Compound & Symmetry & Case & Method & Remark & Result \\
\hline
Sc3Li8 & Pmmm & - & ML-r2SCAN meta-GGA & - & plasma frequency ω$_p$ 3.4 eV \\
CrGd2O8Si & I-4 & (310) surface, from the bulk band edges & ML-HSE06 hybrid DFT & - & VBM depth below vacuum 8.0 eV \\
KBiTi$_2$O$_6$ & R3 & - & ML-r2SCAN meta-GGA & - & high-frequency dielectric constant ε$_∞$ (r2SCAN) 5.4 \\
Si$_2$AsP & R3m & - & ML-r²SCAN+rVV10 & - & bulk elastic modulus 41 GPa \\
LiIn$_8$Ag$_4$Au$_3$S$_{16}$ & I$\bar{4}$ & - & ML-r²SCAN+rVV10 & - & conduction-band effective mass 0.13 mₑ \\
Ca$_2$TiO$_4$ & Pbam & - & ML-r2SCAN meta-GGA & - & E$_{form}$ -3.3 eV/atom \\
tetragonal GeO$_2$(110) deposited on GaS(0001), coincidence cell 2 & - & - & ML-r²SCAN+rVV10 with HSE06 band edges & - & band offset VBM(GeO$_2$) − VBM(GaS) -3.3 eV \\
RaBi$_6$O$_4$(PO$_4$)$_4$ & P$\bar{1}$ & Bi-on-Ra antisite defect ($\mathrm{Bi_{Ra}}$), in the growth that favours it most & ML-r²SCAN with HSE06 band edges & further charges may be stable & energy of defect formation with the Fermi level at the gap centre -0.3 eV \\
Mg$_8$In$_5$Ag$_2$Sn$_7$ & Cm & migration of the Sn interstitial, path: the easiest & ML-r²SCAN on a learned potential's paths & - & diffusion barrier 0.3 eV \\
Pd2AuCd & P4/mmm & (210) surface & ML-r2SCAN meta-GGA & - & γ$_{surf}$ 1.3 J m-2 \\
VB$_2$ deposited on GaAs(100) & - & - & ML-r²SCAN with HSE06 band edges & this method failed a lab check & electron injection barrier 0.6 eV \\
K(110) on LiYF4(112) (scheelite structure) & - & - & ML-r²SCAN+rVV10 with HSE06 band edges & - & electron injection barrier 1.9 eV \\
Zr3NiCu2 & Cmmm & - & ML-r2SCAN meta-GGA & - & plasma frequency ω$_p$ 3.6 eV \\
1L WSSe (Se side down)/TiTe$_2$ interface & - & - & ML-r²SCAN+rVV10 & - & unrelaxed interfacial cleavage energy 0.3 J m-2 \\
SmRhO$_3$ (010) & Pnma & - & ML-r2SCAN meta-GGA & 4f levels left out & VBM depth below vacuum 5.5 eV \\
Lu3Fe2Zn & P4/mmm & - & ML-r2SCAN meta-GGA & - & G-modulus 36 GPa \\
Sr$_2$(OH)$_2$ICl & P3m1 & O diffusion via vacancies, ion charge: -2, path: the easiest & ML-r²SCAN on a learned potential's paths & - & diffusion barrier 0.7 eV \\
CdTa2O6 & P42/mnm & - & ML-r²SCANh & - & ε$_s$ 39 \\
Al$_{18.8}$Si$_{11.7}$La$_{7.2}$O$_{62.3}$ glass & - & - & ML-r2SCAN meta-GGA & a learned potential made the glass & predicted gap with tail states 4.3 eV \\
In$_{15.8}$Ti$_{10.1}$Te$_{10.1}$O$_{64}$ glass & - & - & ML-HSE06 hybrid DFT & a learned potential made the glass & predicted gap with tail states 3.7 eV \\
Ba$_2$La$_3$SnPd$_3$ & P2$_1$/c & - & ML-r2SCAN meta-GGA & - & plasma frequency ω$_p$ 1.7 eV \\
Cs$_2$CdBr$_2$I$_2$ & I4/mmm & - & ML-r²SCAN+rVV10 & - & E$_{form}$ -1.5 eV/atom \\
Ni$_{12}$Al$_3$As & P4/mmm & - & ML-r2SCAN meta-GGA & - & E$_{form}$ -0.4 eV/atom \\
melilite-type Y$_2$Be$_2$GeO$_7$ & - & - & ML-DD-RSH-CAM with spin-orbit coupling & - & predicted band gap E$_g$ 8.1 eV \\
BiAlO3 & Pcca & (001) surface & ML-r2SCAN meta-GGA & - & γ$_{surf}$ 0.7 J m-2 \\
ZnPt electrode on amorphous Al$_2$O$_3$ & - & - & ML-r2SCAN meta-GGA & a learned potential made the glass; this method failed a lab check & EWF 4.4 eV \\
gallium-arsenic-tellurium-selenium glass (16 at.% Ga, 11 at.% As, 56 at.% Te and 17 at.% Se) & - & - & ML-r²SCAN+D3 & a learned potential made the glass & formation energy -0.1 eV/atom \\
Y$_4$N$_2$S$_3$ & C2/m & at 300 K & ML-r2SCAN meta-GGA & - & lattice thermal conductivity without isotope scattering 9 W/m-K \\
RbNaBTlF$_6$ & C2/c & - & ML-HSE06 hybrid DFT & - & predicted band gap E$_g$ 6.6 eV \\
NbRhO$_4$ & Pmn2$_1$ & - & ML-r²SCAN+rVV10 & without LO-TO splitting & highest Γ-point phonon frequency 806 cm^-1 \\
Sr$_2$SnO$_4$ & Imma & - & ML-r2SCAN meta-GGA & without LO-TO splitting & highest Γ-point phonon frequency 643 cm^-1 \\
Ta(110) on top of SrO-terminated SrTiO$_3$(001) (cubic perovskite structure) & - & - & ML-r²SCAN+rVV10 with HSE06 band edges & - & electron injection barrier -0.1 eV \\